crystal	space group	case	functional	remark	result
Cr1 Fe2 Si1	No. 131	(102) surface	ML-r2SCAN	-	work function Φ 4.29 eV
K3 Li1 O4 Si1	No. 14	Li self-interstitial (Liᵢ), in the growth limit that most favours this defect	ML-r²SCAN with HSE06 band edges	further charges may be stable	defect formation energy E^f for a mid-gap Fermi level 0.21 eV
W (110)–K2NiF4-structured Sr₂TiO₄ (001) interface	-	-	ML-r²SCAN+rVV10	this method failed a lab check	work of separation W_sep 1.38 J/m^2
Br7 N8 Nb1 S1 Ti7	No. 99	(100) surface, from the bulk band edges	ML-HSE06	-	ionization potential 6.35 eV
rubidium carbonate	No. 14	(011) surface, from the bulk band edges	ML-HSE06	-	ionization potential 4.74 eV
Fe₇₈B₁₇Si₅ glass	-	-	ML-r2SCAN	a learned potential made the glass	density ρ 7.23 g/cm³
Ag1 Ga3 Zr2	No. 8	(010) surface	ML-r2SCAN	-	surface energy γ 1.56 J/m^2
Cr2 Ga3 Ge2 Zr4	No. 1	-	ML-r2SCAN	-	shear modulus 77 GPa
Li1 Na3 O16 V8	No. 12	-	ML-r²SCAN+U	-	E_form -2.43 eV atom⁻¹
Ru2 S13 Sn7 Y2	No. 55	-	ML-r2SCAN	without LO-TO splitting	ω_max(Γ) 350 cm⁻¹
O3 Sr1 Zn2	No. 71	F at the O position (FO), in the growth limit that most favours this defect	ML-r²SCAN with HSE06 band edges	further charges may be stable	defect formation energy E^f for a mid-gap Fermi level 0.12 eV
scheelite-type zirconium germanate	-	Sm at the Zr position (SmZr), in the growth limit that most favours this defect	ML-r²SCAN with HSE06 band edges	further charges may be stable	defect formation energy E^f for a mid-gap Fermi level 0.19 eV